Estimates for ideal, clean interfaces

{"compound": "bcc Mo(111)/bcc W(110) interface", "method": "ML-r2SCAN+rVV10", "W_sep [J m⁻²]": 4.94}
{"compound": "trigonal La2O3(01-11)/InSe(0001) [P-6m2] interface", "method": "ML-r2SCAN+rVV10", "W_sep [J m⁻²]": 0.38}
{"compound": "cubic ZrRu(110)/hexagonal Mg(10-10) interface", "method": "ML-r2SCAN+rVV10", "W_sep [J m⁻²]": 2.56}
{"compound": "CrB-type TaB(001)/orthorhombic NiSi(111) interface", "method": "ML-r2SCAN+rVV10", "W_sep [J m⁻²]": 4.4}
{"compound": "hexagonal Ru(0001)/cubic BeS(111)A interface", "method": "ML-r2SCAN+rVV10", "remark": "this method failed a lab check: work of separation", "W_sep [J m⁻²]": 1.67}
{"compound": "Pm-3m Cu3Au(110) on P-4m2 Si3Ge(112) [diamond structure (110)]", "method": "ML-r2SCAN+rVV10", "remark": "this method failed a lab check: work of separation", "W_sep [J m⁻²]": 2.6}
{"compound": "cubic TiN(100)/rhombohedral MoB2(10-14) interface", "method": "ML-r2SCAN+rVV10", "W_sep [J m⁻²]": 2.29}
{"compound": "monoclinic Ta2Te3(20-1)/tetragonal ZrS(001) interface", "method": "ML-r2SCAN+rVV10", "W_sep [J m⁻²]": 0.42}